crystal & symmetry & method & result \\
\hline
Bi2Ti2S7 & Cc & ML-r2SCANh & static dielectric constant ε$_{0}$ 67 \\
monoclinic SrIrF$_{5}$ & C2/c & ML-r²SCAN & effective hole mass 4.9 m₀ \\
(100) cubic Cd$_{8}$Bi$_{8}$Ir$_{7}$W surface & F-43m & ML-r²SCAN & surface energy per unit area 0.83 J/m2 \\
AgGa4P3Se2 & P2 & ML-GW (G₀W₀@r2SCAN) & estimated band-gap energy 1.66 eV \\